Approximate values from a learned model for known or invented materials (not calculations):

[ML-DFT (r2SCAN)] ScMn₆GaGe₅ (P6̄m2): plasma frequency = 2.12 eV
[ML-DFT (r2SCAN)] largely disordered BeTi–a-Al₂O₃ interface, interfacial oxygen 4.5 nm⁻² (remark: a learned potential made the glass; this method failed a lab check): effective work function = 3.66 eV
[ML-DFT (r2SCAN)] (SiO₂)₀.₈₁₁(La₂O₃)₀.₀₈₁(HfO₂)₀.₁₀₈ glass (remark: a learned potential made the glass): static dielectric constant = 7.19
[ML-r²SCAN with HSE06 band edges] Nb₃Ir deposited on β-Ga₂O₃(100) (remark: this method failed a lab check): electron barrier = 0.27 eV
[ML-DFT (r2SCAN)] Rb₂CsInF₆ (P2₁/c): hole mass = 19.1 m_e
[ML-RPBE] Sc₇TiSi₁₆Ru₁₆ (111) (P4mm): adsorption energy of O by RPBE = -1.23 eV
[ML-r²SCAN+rVV10 with HSE06 band edges] Cs₂LiInAs₂ (Cmce), point defect Cs_Li, under the most favorable growth conditions for the defect (remark: further charges may be stable): formation energy with Fermi level in mid gap = 1.56 eV
[ML-r²SCAN+rVV10 with HSE06 band edges] monolayer WSi2N4 on NbC(100) (remark: this method failed a lab check): electron barrier = 0.48 eV
[ML-r²SCAN+rVV10 with HSE06 band edges] orthorhombic Nb₅B₆(010) deposited on monoclinic Gd₃BiO₃(100) (remark: this method failed a lab check; 4f levels left out): electron barrier = 0.78 eV
[ML-r²SCAN+rVV10 with HSE06 band edges] tetragonal CaO₂(001)/tetragonal ScPO₄(110): valence offset (film less substrate) = 2.35 eV
[ML-r²SCAN+rVV10] Ta₀.₇₇Mg₀.₁₉Ca₀.₀₄O₁.₂₃₉N₀.₆₁ glass (remark: a learned potential made the glass): density = 7.82 g/cm³
[ML-r²SCAN with HSE06 band edges] AmScVTeO₉ (P1̄), point defect Amᵢ, under the most favorable growth conditions for the defect (remark: further charges may be stable): formation energy with Fermi level in mid gap = 3.00 eV
[ML-DFT (r2SCAN)] Ru (P6₃/mmc), single manganese impurity atom: heat of solution from its element = 0.14 eV
[ML-DFT (r2SCAN)] Cu (Fm3̄m), single chromium impurity atom: heat of solution from its element = 0.62 eV
[ML-DFT (r2SCAN)] BCoAs₂ (Pnnm): formation energy = -0.02 eV per atom
[ML-r²SCAN+U] BaLa₅Fe₂Bi₃O₁₆ (Cmce), lanthanum–bismuth anti-site defect pair, charge: 0: energy to exchange two nearby atoms = 0.26 eV
[ML-HSE06 on a learned potential's paths] B₅C₂ (P2₁/c), vacancy-mediated boron self-diffusion, ion charge: 2, path: the easiest: migration barrier = 1.70 eV
[ML-r²SCAN+rVV10] K₃Sc₃ZrTe₈ (R3̄m): formation energy = -1.37 eV per atom
[ML-r²SCAN+rVV10 with HSE06 band edges] CuZn(110) in contact with monoclinic tungsten trioxide-structured WO₃(010): electron barrier = 0.02 eV
[ML-DFT (r2SCAN)] LaAlTaO (I4/m): plasma frequency = 2.80 eV
[ML-r²SCAN with HSE06 band edges] BaMgMoO5 (P63/mmc), Ba on Mg's site (remark: further charges may be stable): transition level above valence band (+1/0) = 1.17 eV
[ML-r²SCAN+U] CaMgFe₆F₁₈ (101̄0) (R3̄): ionization energy = 5.74 eV
[ML-r²SCAN+rVV10] TiPdS4O16 (C2/c): predicted band gap = 1.35 eV
[ML-PBEsol+SOC] Ti₃Ir₄Al (Pmma): phonon-limited resistivity at 300 K = 52 μΩ cm
[ML-r²SCAN+rVV10 with HSE06 band edges] Zn(NK3)CO3 (Pna21), interstitial O (remark: further charges may be stable): transition level above valence band (0/-1) = 2.23 eV
[ML-r²SCAN+rVV10] Zr₀.₅₅Al₀.₄Zn₀.₀₅O₁.₁₈₈N₀.₃₇₅ glass (remark: a learned potential made the glass): density = 4.73 g/cm³
[ML-DFT (r2SCAN)] Lu₆AlGa₃Ge₄O₂₃ (Cc): predicted band gap = 4.03 eV
[ML-r²SCAN+U] BiFe(SO3)3 (P212121), (010) surface, from the bulk band edges: ionization energy = 7.76 eV
[ML-r²SCAN+rVV10] O₁₇F₁₆As₄ (P1̄): formation energy = -1.23 eV per atom
[ML-DFT (r2SCAN)] Ca₈Rh₂Ge (Cm): formation energy = -0.31 eV per atom
[ML-DFT (r2SCAN)] Rh (Fm-3m), dilute Sc solute: heat of solution from its element = -2.36 eV
[ML-r²SCAN+D3] amorphous Ge25As8Sb5Te45Se17 (remark: a learned potential made the glass): formation energy = 0.01 eV/atom